{"compound": "Hf3Mg3B", "space_group": "Fd-3m", "method": "ML-r²SCAN", "mean phonon frequency [cm-1]": 208}